Estimates from a network trained on simulations for real and hypothetical materials:

ML-r2SCAN+rVV10 run on GaP(100)/HfN(100) interface, coincidence cell 2 (remark: this method failed a lab check) finished: interface separation energy = 1.91 J/m²
ML-r2SCAN+rVV10 run on TaB₂(0001)/Nb₃B₂(100) interface (remark: this method failed a lab check) finished: interface separation energy = 5.49 J/m²
ML-r2SCAN+rVV10 run on C2/m AlNbO4(20-1) on F-43m InP(110), fit 3 (remark: this method failed a lab check) finished: interface separation energy = 0.48 J/m²
ML-r2SCAN+rVV10 run on Y₆WO₁₂(11-20)/TiNiSn(100) interface, coincidence cell 3 (remark: this method failed a lab check) finished: interface separation energy = 1.52 J/m²
ML-r2SCAN+rVV10 run on TiN(100)/InN(0001)A interface (remark: this method failed a lab check) finished: interface separation energy = 2.23 J/m²
ML-r2SCAN+rVV10 run on Fm-3m Cu(111) on P63/mcm Ti5Si3(0001), fit 4 (remark: this method failed a lab check) finished: interface separation energy = 3.31 J/m²
ML-r2SCAN+rVV10 run on Nb₅Ge₃(110)/RuAl₂(001) interface (remark: this method failed a lab check) finished: interface separation energy = 3.85 J/m²
ML-r2SCAN+rVV10 run on Fm-3m Pt(110) on C2/m NbAs2(001) (remark: this method failed a lab check) finished: interface separation energy = 4.24 J/m²
ML-r2SCAN+rVV10 run on PrAlO₃(11-20)/BaSnO₃(110) interface, coincidence cell 2 (remark: this method failed a lab check) finished: interface separation energy = 3.17 J/m²
ML-r2SCAN+rVV10 run on R-3m As(0001) on Immm LiC(101), fit 3 (remark: this method failed a lab check) finished: interface separation energy = 0.26 J/m²
ML-r2SCAN+rVV10 run on Fd-3m LiGa(100) on Fm-3m CaF2(111) (remark: this method failed a lab check) finished: interface separation energy = 0.49 J/m²
ML-r2SCAN+rVV10 run on YRh₂(111)/Zr₃AlN(001) interface (remark: this method failed a lab check) finished: interface separation energy = 3.65 J/m²
ML-r2SCAN+rVV10 run on MgAl₂C₂(10-11)/Mg(0001) interface (remark: this method failed a lab check) finished: interface separation energy = 1.05 J/m²
ML-r2SCAN+rVV10 run on NiMnSb(100)/ScVO₄(110) interface (remark: this method failed a lab check) finished: interface separation energy = 1.27 J/m²
ML-r2SCAN+rVV10 run on P4/mcc NbTe4(100) on Pnma LaGaO3(100) (remark: this method failed a lab check) finished: interface separation energy = 0.40 J/m²
ML-r2SCAN+rVV10 run on TlBr(100)/ScRh₃(111) interface (remark: this method failed a lab check) finished: interface separation energy = 1.07 J/m²